Output of a DFT surrogate for materials that may not exist (not calculations).

Task: estimate the ML-r2SCAN+rVV10 with HSE06 band edges result for the LaInO3(100)–Pt3Sn(111) interface.
Answer: electron Schottky barrier 2.0 eV

Task: estimate the ML-r2SCAN+rVV10 with HSE06 band edges result for the Al-ended LiAlO2(101)–Bi(0001) interface.
Answer: electron Schottky barrier 3.0 eV

Task: estimate the ML-r2SCAN+rVV10 with HSE06 band edges result for the baddeleyite-type ZrO2(111)–Cu3Au(111) interface.
Answer: electron Schottky barrier 1.5 eV

Task: estimate the ML-r2SCAN+rVV10 with HSE06 band edges result for the Ta3N5(011)–Rh(111) interface.
Answer: electron Schottky barrier 0.5 eV

Task: estimate the ML-r2SCAN+rVV10 with HSE06 band edges result for the ZnO(10−10)–Pt(001) interface.
Answer: electron Schottky barrier 0.7 eV

Task: estimate the ML-r2SCAN+rVV10 with HSE06 band edges result for the BaSO4(001)–Pt3Sn(111) interface.
Answer: electron Schottky barrier 4.6 eV

Task: estimate the ML-r2SCAN+rVV10 with HSE06 band edges result for the TiO2-ended SrTiO3(001)–CuAu(101) interface.
Answer: electron Schottky barrier 0.4 eV

Q: What does ML-r2SCAN+rVV10 with HSE06 band edges give for the Sr-ended SrHfO3(010)–Sb(0001) interface?
A: The electron Schottky barrier is 3.8 eV.

Q: What does ML-r2SCAN+rVV10 with HSE06 band edges give for the Li2SiO3(100)–La(001) interface?
A: The electron Schottky barrier is 1.5 eV.

Task: estimate the ML-r2SCAN+rVV10 with HSE06 band edges result for the SrF2(110)–Cu(111) interface.
Answer: electron Schottky barrier 4.2 eV

Q: What does ML-r2SCAN+rVV10 with HSE06 band edges give for RuAl(110) on SrMoO4(001) (scheelite structure)?
A: The electron Schottky barrier is 0.9 eV.

Q: What does ML-r2SCAN+rVV10 with HSE06 band edges give for CoAl(110) on Al2SiO5(101) (andalusite structure)?
A: The electron Schottky barrier is 2.8 eV.

Q: What does ML-r2SCAN+rVV10 with HSE06 band edges give for Tl(0001) on MgWO4(010) (wolframite structure)?
A: The electron Schottky barrier is 0.6 eV.

Task: estimate the ML-r2SCAN+rVV10 with HSE06 band edges result for the Sc2Si2O7(111)–Ni(111) interface.
Answer: electron Schottky barrier 2.3 eV

Task: estimate the ML-r2SCAN+rVV10 with HSE06 band edges result for the baddeleyite-type ZrO2(−111)–Rh(111) interface.
Answer: electron Schottky barrier 2.0 eV

Q: What does ML-r2SCAN+rVV10 with HSE06 band edges give for the Li3PO4(010)–Ni(111) interface?
A: The electron Schottky barrier is 4.3 eV.

Task: estimate the ML-r2SCAN+rVV10 with HSE06 band edges result for the SrHfO3(001)–Sr(111) interface.
Answer: electron Schottky barrier 0.9 eV

Q: What does ML-r2SCAN+rVV10 with HSE06 band edges give for the CaTiO3(001)–CuZn(110) interface?
A: The electron Schottky barrier is 0.3 eV.

Q: What does ML-r2SCAN+rVV10 with HSE06 band edges give for Ru(0001) on HfSiO4(100) (zircon structure)?
A: The electron Schottky barrier is 2.9 eV.

Task: estimate the ML-r2SCAN+rVV10 with HSE06 band edges result for the Zr-ended SrZrO3(101)–Pb(111) interface.
Answer: electron Schottky barrier 2.0 eV

Q: What does ML-r2SCAN+rVV10 with HSE06 band edges give for CoAl(110) on Ta2O5(110) (B-type pentoxide structure)?
A: The electron Schottky barrier is 1.5 eV.

Task: estimate the ML-r2SCAN+rVV10 with HSE06 band edges result for Mg(0001) on LiAlO2(100) (γ-LiAlO2 structure).
Answer: electron Schottky barrier 1.7 eV

Q: What does ML-r2SCAN+rVV10 with HSE06 band edges give for Re(0001) on MgWO4(010) (wolframite structure)?
A: The electron Schottky barrier is 0.6 eV.

Q: What does ML-r2SCAN+rVV10 with HSE06 band edges give for the KCl(001)–Ir(001) interface?
A: The electron Schottky barrier is 3.2 eV.